Estimates, from a fitted model

For each compound: ML-estimated volume per atom V₀ [Å^3]; ML-estimated energy of formation [eV/atom]
Mg₂.₇Sr₀.₃As₂: 23.2, -0.87
MnH4SeMoC: 11.53, -0.24
K₂WSeO₆: 16.09, -1.90
Sb₂S₂IBr: 28.1, -0.40
Nb₂H: 12.76, -0.12
Ba₂K₂F: 50.6, -1.27
PrFe2B2: 12.99, -0.37
Eu₄Mn: 39.7, -0.04
C8H8Cu2Cl6N4Nb [Immm]: 14.29, -0.30
Ru₃Si: 13.15, -0.27
Na₂Sn₃Bi₄O₁₂: 14.03, -1.61
KEu₃F₁₀: 14.13, -3.96
CuC6OIn2H4Cl2: 15.08, -0.21
CsLaCdS₃: 30.1, -1.69
Ba2V4H2Te2O17: 13.93, -2.19
YbPd2: 17.73, -0.84